According to ML-r2SCAN, orthorhombic Ge3 Na1 Ni5 (space group Cmcm) has a spin polarization of the current of 25 %.

At the ML-r2SCAN level, MnAuSb (space group F-43m) shows a spin polarization of the current of 48 %.

According to ML-r2SCAN, orthorhombic Ni1 Sc1 Sn2 (space group Pnma) has a spin polarization of the current of 11 %.

At the ML-r2SCAN level, tetragonal Ir2 Ni1 Rh9 (space group P4/mmm) shows a spin polarization of the current of -12 %.

At the ML-r2SCAN level, Mn6In6C7 (space group R-3) shows a spin polarization of the current of 17 %.

At the ML-r2SCAN level, rhombohedral I1 Mo3 Se3 (space group R-3) shows a spin polarization of the current of -11 %.

According to ML-r2SCAN, orthorhombic Ge1 Mn1 Ni1 Rh1 (space group Pnma) has a spin polarization of the current of 54 %.

At the ML-r2SCAN level, BaYTiCu2 (space group Pmm2) shows a spin polarization of the current of -8 %.

According to ML-r2SCAN+rVV10, orthorhombic La5 Ni1 Te2 (space group Pbam) has a spin polarization of the current of 4 %.

According to ML-r2SCAN, Ti10Si4Ir6Pt5 (space group P-1) has a spin polarization of the current of 5 %.

At the ML-r2SCAN level, cubic Cr12 Ge1 Y6 (space group Im-3) shows a spin polarization of the current of 11 %.

At the ML-r2SCAN level, tetragonal ordered IrGa<sub>0.5</sub>Al<sub>0.5</sub> (space group P4/mmm) shows a spin polarization of the current of 7 %.

At the ML-r2SCAN level, cubic B3 Ni1 Ru10 (space group Fm-3m) shows a spin polarization of the current of 3 %.

According to ML-r2SCAN, CrPdHf6 (space group P4/mmm) has a spin polarization of the current of -1 %.

According to ML-r2SCAN, monoclinic Ir2 O12 Sn1 Sr6 (space group C2/m) has a spin polarization of the current of -100 %.

At the ML-r2SCAN level, orthorhombic Fe1 Ta5 Ti6 (space group Cmmm) shows a spin polarization of the current of 9 %.

At the ML-r2SCAN level, Sr6Ca3Zr2Cu6BiO24 (space group P4mm) shows a spin polarization of the current of 8 %.

According to ML-r2SCAN, monoclinic Be2 Eu2 Si3 (space group C2/m) has a spin polarization of the current of -15 %.

At the ML-r2SCAN level, orthorhombic Au1 Co6 Ga1 N2 Zn2 (space group Pmmn) shows a spin polarization of the current of 25 %.

According to ML-r2SCAN, cubic Mo6 Sc1 W5 (space group F-43m) has a spin polarization of the current of -6 %.

According to ML-r2SCAN, triclinic Al2 Fe2 Pd7 (space group P-1) has a spin polarization of the current of 60 %.

According to ML-r2SCAN, orthorhombic Al1 Cu2 Ga2 (space group Immm) has a spin polarization of the current of 17 %.

At the ML-r2SCAN level, orthorhombic Cu5 La2 Rh5 (space group Cmmm) shows a spin polarization of the current of 3 %.

At the ML-r2SCAN level, monoclinic Lu3 Ni19 Sn10 (space group C2/m) shows a spin polarization of the current of 16 %.

According to ML-r2SCAN, tetragonal Fe1 Ni8 (space group I4/mmm) has a spin polarization of the current of 63 %.

At the ML-r2SCAN level, tetragonal Ag3 Ga2 La6 Mn6 Zn4 (space group P4/mmm) shows a spin polarization of the current of 15 %.

At the ML-r2SCAN level, HfMnBeCo4Si6 (space group R-3m) shows a spin polarization of the current of 7 %.

According to ML-r2SCAN, Zr4CrC2S (space group P-6m2) has a spin polarization of the current of -1 %.

According to ML-r2SCAN, cubic Co1 Pt1 Ru1 Zn1 (space group F-43m) has a spin polarization of the current of 45 %.

According to ML-r2SCAN, Ta4V4Zn3Cr3Mo4 (space group P2) has a spin polarization of the current of -2 %.

According to ML-r2SCAN, cubic Bi1 La12 Ni6 (space group Im-3) has a spin polarization of the current of -3 %.